Estimates for ideal, clean interfaces

ML-r2SCAN+rVV10 predicts that a TbHg(110)/Ru(10-11) stack has an interface separation energy of 3.68 J m-2.
ML-r2SCAN+rVV10 predicts that Pm-3m AuZn(110) on Cmc21 Si2N2O(010) (remark: this method failed a lab check: work of separation) has an interface separation energy of 1.51 J m-2.
ML-r2SCAN+rVV10 gives a Sr(10-10)/Ru2B3(10-12) stack an interface separation energy of 2.66 J m-2.
ML-r2SCAN+rVV10 predicts that a CoS2(100)/GdScO3(100) stack (remark: this method failed a lab check: work of separation) has an interface separation energy of 0.99 J m-2.
ML-r2SCAN+rVV10 predicts that an YPd3(111)/hexagonal Si3N4(10-10) stack (remark: this method failed a lab check: work of separation) has an interface separation energy of 2.56 J m-2.
ML-r2SCAN+rVV10 gives a WN(0001)/MgI2(0001) stack (remark: this method failed a lab check: work of separation) an interface separation energy of 0.5 J m-2.
ML-r2SCAN+rVV10 predicts that a WC(10-11)/Pm(0001) stack has an interface separation energy of 3.29 J m-2.
ML-r2SCAN+rVV10 predicts that a VTc(110)/Cu3PSe4(010) stack (remark: this method failed a lab check: work of separation) has an interface separation energy of 2.89 J m-2.
ML-r2SCAN+rVV10 predicts that a V2C(010)/Li2PdO2(011) stack (remark: this method failed a lab check: work of separation) has an interface separation energy of 2.96 J m-2.
ML-r2SCAN+rVV10 predicts that P-3m1 Ta2C(01-11) on Pm-3m KTaO3(110) (remark: this method failed a lab check: work of separation) has an interface separation energy of 2.04 J m-2.
ML-r2SCAN+rVV10 gives P6222 TaGe2(10-11) on Pnma LaBO3(100) (remark: this method failed a lab check: work of separation) an interface separation energy of 1.24 J m-2.
ML-r2SCAN+rVV10 gives a Cs(100)/Ba2CaWO6(110) stack (remark: this method failed a lab check: work of separation) an interface separation energy of 0.72 J m-2.
ML-r2SCAN+rVV10 predicts that Fm-3m Ir(100) on P6/mmm VB2(10-12) has an interface separation energy of 5.7 J m-2.
ML-r2SCAN+rVV10 gives a Ta2Si(101)/Mg(10-11) stack an interface separation energy of 2.37 J m-2.
ML-r2SCAN+rVV10 predicts that a Re(0001)/LaMg3(100) stack has an interface separation energy of 2.77 J m-2.
ML-r2SCAN+rVV10 predicts that a LiPd(10-11)/Si(110) stack (remark: this method failed a lab check: work of separation) has an interface separation energy of 2.65 J m-2.